Ga3 Pb1 [I4/mmm, #139] was studied in ML-DFT-r2SCAN, where its DOS(EF) equals 0.402 per eV per atom. Within ML-DFT-r2SCAN, Ga3 Ge2 Pt1 Sc3 [P-62m, #189] is found to have a DOS(EF) of 0.486 per eV per atom. Co6 In5 Y1 [Cmmm, #65] was studied in ML-DFT-r2SCAN, where its DOS(EF) equals 0.369 per eV per atom. Within ML-DFT-r2SCAN, Pd5 Zn6 Zr1 [Cmmm, #65] is found to have a DOS(EF) of 0.334 per eV per atom. Cu2 Pt1 Y8 [I-42d, #122] was studied in ML-DFT-r2SCAN, where its DOS(EF) equals 0.85 per eV per atom. Within ML-DFT-r2SCAN, Be1 Ni2 Si2 [P-3m1, #164] is found to have a DOS(EF) of 0.192 per eV per atom. La2 Si2 V1 [Pm-3m, #221] was studied in ML-DFT-r2SCAN, where its DOS(EF) equals 0.449 per eV per atom. Within ML-DFT-r2SCAN, Au1 Bi1 Ir1 Ni1 [F-43m, #216] is found to have a DOS(EF) of 0.651 per eV per atom.